Crystal & Symmetry & System & Functional & Remark & Result \\
\hline
amorphous Al25Se67Sb8 & - & - & ML-r²SCAN+rVV10 & a learned potential made the glass & formation energy per atom (E$_{form}$) -0.54 eV/atom \\
Eu$_3$Fe$_5$O$_{22}$Sb$_3$Zn$_2$ & Pm & - & ML-r²SCAN & - & electron band mass 12.6 m_e \\
Br$_{10}$EuFrSrTa & P6$_3$/m & - & ML-r²SCAN+rVV10 & - & electron band mass 1.68 m_e \\
CdO$_3$Sr$_2$ & C2/c & - & ML-HSE06 & - & predicted bandgap energy 3.21 eV \\
Ti$_2$AlN contact to AlSb (001) & - & - & ML-r²SCAN & - & energy per unit interface area 0.47 J/m² \\
rhombohedral MoS$_2$ (0001)/cubic Lu$_2$O$_3$ (100) & - & - & ML-r²SCAN+rVV10 with HSE06 band edges & - & valence band offset E$_v$(MoS$_2$) − E$_v$(Lu$_2$O$_3$) 1.22 eV \\
magnesium germanium phosphide & I$\bar{4}$2d & point defect Mg$_{\mathrm{Ge}}$ & ML-r²SCAN with HSE06 band edges & further charges may be stable & acceptor ionization energy (0/-) 0.30 eV \\
a-SiO$_2$/a-HfO$_2$ interface with Eu–Nb oxide interlayer (cation ratio 75:25) & - & - & ML-r²SCAN & a learned potential made the glass; this method failed a lab check; the HfO2 is largely crystalline & ΔVt -0.315 V \\
GeTe$_2$Zn & I$\bar{4}$2d & - & ML-HSE06 & - & predicted bandgap energy 1.07 eV \\
Nd$_{0.6}$In$_{0.4}$O$_{1.5}$/GaN & - & - & ML-r²SCAN with hybrid band edges & a learned potential made the glass; this method failed a lab check; 4f levels left out & conduction band offset (Nd$_{0.6}$In$_{0.4}$O$_{1.5}$ relative to GaN) -0.08 eV \\
Cu$_2$Fe$_6$Ge & Cmmm & - & ML-r²SCAN & - & ω$_p$ 5.11 eV \\
Cu$_3$Fe$_2$MgO$_8$(01$\bar{1}$5) surface & R$\bar{3}$m & - & ML-r²SCAN & - & γ$_{surf}$ 1.30 J/m² \\
MnO$_8$Si$_2$Sr$_2$ & C2/m & for T = 300 K & ML-r²SCAN+U & - & κ$_{lat}$ without phonon-isotope scattering 5.2 W/(m·K) \\
Mg$_3$N$_6$TiZr$_2$ & C2/m & - & ML-r²SCAN & - & shear modulus 144 GPa \\
CuZn (110)/PtCoO$_2$ (01$\bar{1}$2) stack & - & - & ML-r²SCAN+rVV10 & this method failed a lab check & ideal work of separation 2.13 J/m² \\
Cs$_2$I$_8$SbSn$_4$ & I4/m & - & ML-HSEsol & - & heat of formation -0.72 eV/atom \\
TlHg3Zn3SnSb3Se12 & R3 & - & ML-HSE06 & - & predicted bandgap energy 1.82 eV \\
silicon phosphide & C2/m & point defect V$_{\mathrm{P}}$ & ML-r²SCAN+rVV10 with HSE06 band edges & further charges may be stable & E(+/0) - E$_{VBM}$ 0.29 eV \\
F$_2$Na$_2$OSeSr$_2$ & P4mm & V$_{\mathrm{Na}}$ migration, ion charge: 1, path: the easiest & ML-HSE06 on a learned potential's paths & - & activation barrier for hopping 0.33 eV \\
La3VO & Pnma & (031) surface & ML-r²SCAN & - & WF 2.73 eV \\
gallium arsenate & P3$_1$21 & point defect Er$_{\mathrm{Ga}}$ & ML-r²SCAN with HSE06 band edges & further charges may be stable; 4f levels left out & E(+/0) - E$_{VBM}$ 1.22 eV \\
CdH$_{18}$O$_8$P$_8$Sn$_{22}$ & P$\bar{1}$ & - & ML-r²SCAN+rVV10 & - & shear modulus 9.6 GPa \\
AsCr$_2$Mn$_3$O$_{24}$P$_6$ & P1 & - & ML-r²SCAN+U & - & electron band mass 3.2 m_e \\
Ag$_2$Ca$_8$Pd$_3$ & Cmmm & - & ML-r²SCAN & - & predicted bandgap energy 0.00 eV \\